These calculated values have been blurred a little, so none is exact

Formula & Space group & System & Method & Remark & Result \\
\hline
θ-Al2O3 & C2/m & N on O's site next to Si on Al's site & approximate hybrid DFT (HSE06) & - & E(2+/+) - E$_{VBM}$ 0.36 eV \\
baddeleyite (ZrO$_2$) & - & complex formed by an oxygen vacancy defect and scandium substituting for zirconium & approximate hybrid DFT (HSE06) & at or just beyond a band edge in HSE06 & E(−/2−) - E$_{VBM}$ 5.59 eV \\
alpha-quartz SiO$_2$ & P3$_2$21, #154 & complex formed by zirconium substituting for silicon and aluminum substituting for silicon & approximate hybrid DFT (HSE06) & - & binding energy E$_b$ for (Al$_{\mathrm{Si}}$–Zr$_{\mathrm{Si}}$)$^{0}$ from Al$_{\mathrm{Si}}^{0}$ + Zr$_{\mathrm{Si}}^{0}$ (energy released on pairing) 0.07 eV \\
baddeleyite-type HfO$_2$ & - & oxygen vacancy defect & approximate hybrid DFT (HSE06) & - & E(−/2−) - E$_{VBM}$ 5.44 eV \\
3C-SiC & - & interstitial hydrogen atom & approximate hybrid DFT (HSE06) & - & E(+/−) - E$_{VBM}$ 1.57 eV \\
zircon-type HfSiO$_4$ & - & interstitial silver diffusion, 1+ charge state & approximate hybrid DFT (HSE06) & - & [0 0 1] migration barrier 0.36 eV \\
C & Fd-3m & Al on C's site next to interstitial C & approximate hybrid DFT (HSE06) & - & binding energy E$_b$ for (Al$_{\mathrm{C}}$–C$_{\mathrm{i}}$)$^{-}$ from Al$_{\mathrm{C}}^{-}$ + C$_{\mathrm{i}}^{0}$ (energy released on pairing) 1.64 eV \\
wurtzite AlN & - & complex formed by a nitrogen vacancy defect and gallium substituting for aluminum & approximate hybrid DFT (HSE06) & - & E(3+/2+) - E$_{VBM}$ 0.7 eV \\
zinc-blende BAs & - & complex formed by silicon substituting for arsenic and beryllium substituting for boron & approximate hybrid DFT (HSE06) & - & acceptor ionization energy (0/−) 0.04 eV \\
hexagonal GaN & - & complex formed by germanium substituting for gallium and beryllium substituting for gallium & approximate hybrid DFT (HSE06) & - & binding energy E$_b$ for Fermi level in the middle of the gap (energy released on pairing) 0.91 eV \\
ZB InP & - & complex formed by oxygen substituting for phosphorus and oxygen substituting for phosphorus & approximate hybrid DFT (HSE06) & - & binding energy E$_b$ for Fermi level at the conduction band minimum (energy released on pairing) 0.8 eV \\
zinc-blende GaAs & - & complex formed by a gallium vacancy defect and zinc substituting for gallium & approximate hybrid DFT (HSE06) & Zn_Ga–v_Ga can rearrange into a lower defect; v_Ga can rearrange into a lower defect & binding energy E$_b$ for (Zn$_{\mathrm{Ga}}$–Vac$_{\mathrm{Ga}}$)$^{2-}$ from Zn$_{\mathrm{Ga}}^{-}$ + Vac$_{\mathrm{Ga}}^{-}$ (energy released on pairing) -0.07 eV \\